MgCoSiO4 in P2_1 by ML-r²SCAN → bulk modulus 107 GPa
W4B4Se11S in P-3m1, neutral S vacancy, S-rich by ML-r²SCAN → formation energy 4.2 eV
amorphous Co64B19W17 by ML-r²SCAN (remark: a learned potential made the glass) → formation energy 0.1 eV/atom
Cs4Al2B2As7S7 in P321 by ML-HSE06 → electronic permittivity 4.3
YScGe2O7 in Pm, temperature: 300 by ML-r²SCAN → mean lattice thermal conductivity with one isotope of each element at 300 K by the Boltzmann equation in r2SCAN 6 W/(m K)
melt-quenched amorphous Al0.5Si0.5O0.462N0.858 by ML-r²SCAN (remark: a learned potential made the glass) → static dielectric constant 9
Hf(CN2)2 in Fddd, N_C center, optimal growth conditions for forming the defect by ML-r²SCAN with HSE06 band edges (remark: further charges may be stable) → formation energy with Fermi level in mid gap 2.6 eV
Bi(0001) on MgAl2O4(001) (spinel structure) by ML-r²SCAN+rVV10 with HSE06 band edges → electron barrier 3.5 eV
NaAgSe2 in C2/m by ML-HSE06 → estimated band gap 0.2 eV
Ga5As3Se3(041) slab in Pmm2, from the bulk band edges by ML-HSE06 → ionization energy 5.6 eV
SrSO4 in P2_1/c by ML-GW (G₀W₀@r²SCAN) → estimated band gap 9.8 eV
Ti3Re2Cu in P4/mmm by ML-r²SCAN → formation energy -0.4 eV per atom